ScTcHSeO4F3 in P-1
functional: ML-GW (G0W0 from r2SCAN)
predicted band gap: 4.08 eV

U₃Co₈Ni₅ in Fmm2, no. 42
functional: ML-HSE06
predicted band gap: 0.00 eV

Cd₂PaVO₆ in R3, no. 146
functional: ML-HSE06
predicted band gap: 2.22 eV

C₈H₆O₄S₂W in R32, no. 155
functional: ML-HSE06
predicted band gap: 3.32 eV